Estimates, from a fitted model

For each compound: ML-estimated lattice constant c [Å]; ML-estimated thermal conductivity k [W/(m K)]; ML-estimated Debye temperature [K]; ML-estimated polycrystalline bulk modulus [GPa]; ML-estimated highest phonon frequency [wavenumbers]
P312 ZnSiTeO₆ is 4.95 5.3 510 150 810
R3m Ti0.008Ni0.012Ge0.91Bi0.08Te is 16.8 1.1 200 36 180
I41/amd Ce2Si5Pd14 is 6.5 14 260 150 360
R-3 GeH₁₁C₅BrO is 10.8 1.5 220 8 3200
P4/nmm GdFeGe is 7.1 6.6 300 80 250
P-62m Hf₆FeN₂ is 3.66 13 320 180 450
P4₂/mnm Ag₄P₂Yb is 7.4 12 210 90 310
R-3m La₀.₄₈Er₀.₇₂Sr₂.₇IrO₇.₃₅ is 17.8 1.8 380 130 760
P-3m1 BaK₂V₂CdO₈ is 9.2 1.7 330 57 900
P6₃ Y₃NiGaS₇ is 6.0 1.5 330 71 430
P63/mmc Y0.39Zr0.61 is 10.4 11 250 64 190
I4/mmm Ca₂Eu₃Mn₂Cu₂O₁₂ is 13.7 2.8 410 140 650
P4/nmm KBaP is 7.7 1.3 200 26 210
I4/mmm SrCo₁.₉₆Ni₀.₀₄As₂ is 12.3 13 270 65 270
I4mm EuSn₃O is 11.7 6.7 190 52 270
I4/mcm MgAl₂Te₄ is 11.6 1.7 210 32 350
I4/mmm Ba₂ZnO₂F₂ is 15.4 1.7 310 77 470
R-3 MnPdCl₆ is 16.1 1.6 220 22 370
P4/mmm Fe₀.₄₂Mn₀.₅₈Pt is 4.05 37 310 190 240
P4/nmm LaNi0.84Bi1.29Sb0.75 is 10.4 10 210 73 180
I4/mmm Nd(NiS)₂ is 10.6 12 330 100 320
P6₃/mmc Zr₂Al₀.₂Pb₀.₈C is 17.7 20 370 130 570
P4₂/nmc TbFe₄Co₉Si₆ is 8.0 9 510 200 420
P4/nmm HfPS is 6.8 9 380 130 400
P4/mbm LiGd2Si2 is 4.72 2.8 330 69 390
I4/m Ba₀.₂₃Sr₁.₇₇CaWO₆ is 9.1 2.2 400 120 830
P-3m1 Ba₄SrNb₄O₁₅ is 13.1 1.2 390 120 860
P6₃/mmc MoS₁.₈₂Pt₀.₁₅₀₄Ge₀.₀₀₉₆ is 12.5 6.2 340 110 490
I4/m Cs₁₀Cd₃Br₁₆ is 11.5 0.46 110 12 160
P6₃mc Ba₄Sm₄ZrCu₃O₁₅ is 10.0 1.7 380 120 650
P4 K₄V₅CdHO₁₅ is 6.4 1.4 310 34 1300
P4/mmm YLaCo4P4 is 9.5 13 440 120 380